Estimates from a network trained on simulations for known or invented materials (not calculations)

ML-r²SCAN+rVV10 with HSE06 band edges run on HfN(100)/ML PdSe2 (remark: this method failed a lab check) finished: electron barrier height = 1.00 eV
ML-r²SCAN+rVV10 with HSE06 band edges run on monolayer phosphorene on Al(111) (remark: this method failed a lab check) finished: electron barrier height = 0.41 eV
ML-r²SCAN+rVV10 with HSE06 band edges run on monolayer MoTe2 on TiS2 (remark: this method failed a lab check) finished: electron barrier height = 1.42 eV
ML-r²SCAN+rVV10 with HSE06 band edges run on TiSe2/ML HfSe2 (remark: this method failed a lab check) finished: electron barrier height = 0.66 eV
ML-r²SCAN+rVV10 with HSE06 band edges run on Ir(100)/ML Bi2Se3 (remark: this method failed a lab check) finished: electron barrier height = -0.50 eV
ML-r²SCAN+rVV10 with HSE06 band edges run on monolayer PdSe2 on Ru(10-11) (remark: this method failed a lab check) finished: electron barrier height = 1.14 eV
ML-r²SCAN+rVV10 with HSE06 band edges run on monolayer HfSe2 on IrTe2 (remark: this method failed a lab check) finished: electron barrier height = 0.30 eV
ML-r²SCAN+rVV10 with HSE06 band edges run on Fe(110)/ML PbI2 (remark: this method failed a lab check) finished: electron barrier height = 0.66 eV
ML-r²SCAN+rVV10 with HSE06 band edges run on Pd(110)/ML HfSe2 (remark: this method failed a lab check) finished: electron barrier height = 0.40 eV
ML-r²SCAN+rVV10 with HSE06 band edges run on monolayer SnO on Al(110) (remark: this method failed a lab check) finished: electron barrier height = 1.63 eV
ML-r²SCAN+rVV10 with HSE06 band edges run on monolayer GaS on Rh(111) (remark: this method failed a lab check) finished: electron barrier height = 1.00 eV
ML-r²SCAN+rVV10 with HSE06 band edges run on monolayer InSe on TiN(110) (remark: this method failed a lab check) finished: electron barrier height = 0.64 eV
ML-r²SCAN+rVV10 with HSE06 band edges run on Cu3Au(111)/ML PtTe2 (remark: this method failed a lab check) finished: electron barrier height = 0.79 eV
ML-r²SCAN+rVV10 with HSE06 band edges run on ZrSiSe/ML InSe (remark: this method failed a lab check) finished: electron barrier height = 0.83 eV
ML-r²SCAN+rVV10 with HSE06 band edges run on monolayer α-In2Se3 (octahedral In down) on Al(110) (remark: this method failed a lab check) finished: electron barrier height = -0.34 eV
ML-r²SCAN+rVV10 with HSE06 band edges run on monolayer WSi2N4 on Ag(110) (remark: this method failed a lab check) finished: electron barrier height = 0.50 eV
ML-r²SCAN+rVV10 with HSE06 band edges run on monolayer InSe on Cu(111) (remark: this method failed a lab check) finished: electron barrier height = 0.23 eV
ML-r²SCAN+rVV10 with HSE06 band edges run on IrO2(110)/ML PtTe2 (remark: this method failed a lab check) finished: electron barrier height = 0.81 eV
ML-r²SCAN+rVV10 with HSE06 band edges run on monolayer HfS2 on In(001) (remark: this method failed a lab check) finished: electron barrier height = 0.27 eV
ML-r²SCAN+rVV10 with HSE06 band edges run on Ti(11-20)/ML WSe2 (remark: this method failed a lab check) finished: electron barrier height = 0.69 eV
ML-r²SCAN+rVV10 with HSE06 band edges run on Nb(110)/ML SnSe (remark: this method failed a lab check) finished: electron barrier height = 0.73 eV
ML-r²SCAN+rVV10 with HSE06 band edges run on Hf(0001)/ML Sb2Te3 (remark: this method failed a lab check) finished: electron barrier height = -0.17 eV
ML-r²SCAN+rVV10 with HSE06 band edges run on monolayer SnSe on Au(100) (remark: this method failed a lab check) finished: electron barrier height = 0.85 eV
ML-r²SCAN+rVV10 with HSE06 band edges run on Hf(0001)/ML ZrS2 (remark: this method failed a lab check) finished: electron barrier height = 0.61 eV
ML-r²SCAN+rVV10 with HSE06 band edges run on NiSi2(111)/ML HfS2 (remark: this method failed a lab check) finished: electron barrier height = 0.35 eV
ML-r²SCAN+rVV10 with HSE06 band edges run on monolayer MoSe2 on TiSe2 (remark: this method failed a lab check) finished: electron barrier height = 1.54 eV
ML-r²SCAN+rVV10 with HSE06 band edges run on Rh(100)/ML SnO (remark: this method failed a lab check) finished: electron barrier height = 2.08 eV
ML-r²SCAN+rVV10 with HSE06 band edges run on monolayer PbI2 on W(110) (remark: this method failed a lab check) finished: electron barrier height = 1.06 eV
ML-r²SCAN+rVV10 with HSE06 band edges run on monolayer PdSe2 on TaC(100) (remark: this method failed a lab check) finished: electron barrier height = 0.77 eV
ML-r²SCAN+rVV10 with HSE06 band edges run on AuIn2(111)/ML MoSi2N4 (remark: this method failed a lab check) finished: electron barrier height = 0.26 eV
ML-r²SCAN+rVV10 with HSE06 band edges run on Ag(110)/ML GaTe (remark: this method failed a lab check) finished: electron barrier height = 0.39 eV